Estimates for ideal, clean interfaces

Calculations on I4/mcm Zr2Si(101) on Pm-3m VIr3(100) with surrogate r2SCAN+rVV10 yield a work of separation W_sep of 5 J/m². With surrogate r2SCAN+rVV10, we obtain for Pt₂Ge (101̄1) [P6̄2m] covered by PaN (100) [Fm3̄m] a work of separation W_sep of 3.5 J/m². Calculations on Y₂Si₂O₇ (110) [C2/m] covered by Ca (110) [Fm3̄m] with surrogate r2SCAN+rVV10 (remark: this method failed a lab check: work of separation) yield a work of separation W_sep of 1 J/m². With surrogate r2SCAN+rVV10, we obtain for ZnSiO₃ (110) [C2/c] covered by SrMg₂N₂ (0001) [P3̄m1] a work of separation W_sep of 1.4 J/m². With surrogate r2SCAN+rVV10, we obtain for Pbca HfO2(011) on Pna21 CdP2(110) a work of separation W_sep of 1.2 J/m². With surrogate r2SCAN+rVV10, we obtain for Ir₂P (111) [Fm3̄m] covered by Ag (111) [Fm3̄m] a work of separation W_sep of 2.5 J/m². Calculations on CuAu (101)/TiC (001) with surrogate r2SCAN+rVV10 (remark: this method has passed no lab check, and failed one on pairs that react) yield a work of separation W_sep of 2 J/m². Calculations on Cmcm HfTe5(010) on I4/mmm Y2BiO2(101) with surrogate r2SCAN+rVV10 yield a work of separation W_sep of 0.8 J/m². Calculations on Pnnm In4Se3(010) on Pm-3m KTaO3(100) with surrogate r2SCAN+rVV10 yield a work of separation W_sep of 0.3 J/m². With surrogate r2SCAN+rVV10, we obtain for F-43m BAs(110) on I-42m Zr3GeO8(001) a work of separation W_sep of 1.4 J/m². Calculations on TlI (001) [Cmcm] covered by ZnSiAs₂ (110) [I4̄2d] with surrogate r2SCAN+rVV10 yield a work of separation W_sep of 0.4 J/m². With surrogate r2SCAN+rVV10, we obtain for ZrSe₂ (0001) [P3̄m1] covered by CaCl₂ (100) [Pnnm] a work of separation W_sep of 0.1 J/m². Calculations on Sc (0001)/MoB (112) with surrogate r2SCAN+rVV10 (remark: this method has passed no lab check, and failed one on pairs that react) yield a work of separation W_sep of 4 J/m². With surrogate r2SCAN+rVV10, we obtain for Ag (001)/Y₂Si₂O₇ (110) (remark: this method failed a lab check: a work of adhesion's change between two substrates) a work of separation W_sep of 0.7 J/m². Calculations on R-3c Ni3C(01-12) on R-3c TeO3(10-11) with surrogate r2SCAN+rVV10 (remark: this method failed a lab check: work of separation) yield a work of separation W_sep of 3.8 J/m². Calculations on SrTl (100) [Pm3̄m] covered by CrB (010) [Cmcm] with surrogate r2SCAN+rVV10 yield a work of separation W_sep of 2.9 J/m². With surrogate r2SCAN+rVV10, we obtain for Ge (110) [Fd3̄m] covered by In (110) [I4/mmm] (remark: this method failed a lab check: work of separation) a work of separation W_sep of 1.6 J/m². With surrogate r2SCAN+rVV10, we obtain for CaHCl (001) [P4/nmm] covered by Mg₂Ge (110) [Fm3̄m] a work of separation W_sep of 0.2 J/m². With surrogate r2SCAN+rVV10, we obtain for Bi (0001)/Zr-terminated ZrB₂ (0001) (remark: this method has passed no lab check, and failed one on pairs that react) a work of separation W_sep of 1.7 J/m². With surrogate r2SCAN+rVV10, we obtain for CaO (100) [Fm3̄m] covered by TmAu (100) [Pm3̄m] (remark: this method failed a lab check: work of separation) a work of separation W_sep of 1.5 J/m². Calculations on GeF₂ (011) [P2₁2₁2₁] covered by CuAu (110) [P4/mmm] with surrogate r2SCAN+rVV10 (remark: this method failed a lab check: work of separation) yield a work of separation W_sep of 0.5 J/m². Calculations on Fd-3m ZrMo2(110) on Pnma NiGe(101) with surrogate r2SCAN+rVV10 yield a work of separation W_sep of 4.1 J/m². With surrogate r2SCAN+rVV10, we obtain for BaNb₄O₆ (100) [P4/mmm] covered by Ni₃P (110) [I4̄] a work of separation W_sep of 2.7 J/m². With surrogate r2SCAN+rVV10, we obtain for LiO (0001) [P6₃/mmc] covered by Nb₃B₄ (001) [Immm] (remark: this method failed a lab check: work of separation) a work of separation W_sep of 6.4 J/m².